Calculated results with some random noise added

When a complex of silicon in place of one aluminum atom and interstitial oxygen in alpha-Al2O3 [R-3c] is calculated with approximate HSE06, the binding energy, neutral complex from neutral partners is 3.81 eV.
When the first-neighbour pair formed by Ga at an interstitial site and B at a site normally held by Ga in wurtzite GaN [P63mc] is calculated with approximate HSE06, the binding energy associated with B_Ga(0) + Ga_i(+1) + e⁻ → B_Ga–Ga_i(0) is 4.02 eV.
When B on the Si sublattice with the As-on-Si substitution as its nearest neighbour in α-quartz SiO2 is calculated with approximate HSE06, the energy lowering upon pairing, As_Si(+1) + B_Si(0) → As_Si–B_Si(+1) is 0.23 eV.
We ran approximate HSE06 on the W_Hf-O_i pair in monoclinic HfO2 and found that its transition level for 0/-1 relative to the VBM is 3.55 eV.